# Estimates from a network trained on simulations (not calculations)

Fr$_2$GeB$_4$O$_9$ [C2, no. 5] | ML-r2SCAN | estimated gap slope with log volume: -4.18 eV